Estimates for ideal, clean interfaces

a potassium (110)/ditantalum silicide (101) (CuAl2 structure) stack was studied in ML-r²SCAN+rVV10 (remark: this method has passed no lab check, and failed one on pairs that react), where its W_sep equals 0.96 J/m^2.
rhombohedral RbDyS2 (10-14) on top of orthorhombic silver metagermanate (011) was studied in ML-r²SCAN+rVV10, where its W_sep equals 1.24 J/m^2.
Within ML-r²SCAN+rVV10, orthorhombic ZrPtGe (100) on top of tetragonal dicobalt boride (101) is found to have a W_sep of 4.45 J/m^2.
Within ML-r²SCAN+rVV10, C2/m TiO(20-1) on F-43m ZnTe(100) (remark: this method failed a lab check: work of separation) is found to have a W_sep of 1.26 J/m^2.
cubic HfRu (100) on top of rhombohedral arsenic (0001) was studied in ML-r²SCAN+rVV10, where its W_sep equals 2.69 J/m^2.
Within ML-r²SCAN+rVV10, trigonal cadmium metaarsenate (10-11) on top of orthorhombic bismuth niobate (110) is found to have a W_sep of 1.26 J/m^2.
Within ML-r²SCAN+rVV10, hexagonal zirconium diboride (11-20) on top of tetragonal niobium phosphide (001) is found to have a W_sep of 4.13 J/m^2.
trigonal Ti3O (0001) on top of tetragonal TaNi2 (001) was studied in ML-r²SCAN+rVV10, where its W_sep equals 4.93 J/m^2.